# Predictions of a model fitted to DFT for possibly hypothetical materials

With ML-DFT (r2SCAN), we obtain for Ba3Al2HfO8 (space group P-3m1) a conduction-band effective mass of 0.9 m_0. With ML-DFT (r2SCAN), we obtain for FrBiMo2O8 (space group Pmmm) a conduction-band effective mass of 1.7 m_0. With ML-r²SCAN+rVV10, we obtain for monoclinic Ag2MgGeSe4 (space group Pc) a conduction-band effective mass of 0.16 m_0. Calculations on CsNaBa4Ta6O20 (space group P4mm) with ML-r²SCAN+rVV10 yield a conduction-band effective mass of 0.5 m_0. With ML-r²SCAN+rVV10, we obtain for C16H20CuN14 (space group P-1) a conduction-band effective mass of 31 m_0. With ML-r²SCAN+U, we obtain for monoclinic NiGeRuO5 (space group Cc) a conduction-band effective mass of 2.7 m_0. With ML-r²SCAN+rVV10, we obtain for triclinic Tl4Tc3H6Cl27 (space group P-1) a conduction-band effective mass of 8 m_0. With ML-DFT (r2SCAN), we obtain for monoclinic Na2LaIO6 (space group P21/c) a conduction-band effective mass of 0.9 m_0. Calculations on Ba9Al4InBi2Te13 (space group P21/c) with ML-r²SCAN+rVV10 yield a conduction-band effective mass of 1.7 m_0. With ML-DFT (r2SCAN), we obtain for K2TlInF6 (space group R-3) a conduction-band effective mass of 0.9 m_0. Calculations on orthorhombic Cs2ZnHf2O6 (space group C2221) with ML-DFT (r2SCAN) yield a conduction-band effective mass of 0.6 m_0. Calculations on monoclinic La4MgS7 (space group Cm) with ML-DFT (r2SCAN) yield a conduction-band effective mass of 0.7 m_0. Calculations on Ag2HfF7 (space group C2/c) with ML-DFT (r2SCAN) yield a conduction-band effective mass of 6 m_0. Calculations on LuGa3O6 (space group R3) with ML-DFT (r2SCAN) yield a conduction-band effective mass of 0.3 m_0. Calculations on monoclinic GaSiAsO5 (space group C2/c) with ML-r²SCAN+rVV10 yield a conduction-band effective mass of 1.4 m_0. With ML-r²SCAN+rVV10, we obtain for triclinic CsSbH2F8 (space group P-1) a conduction-band effective mass of 1.0 m_0.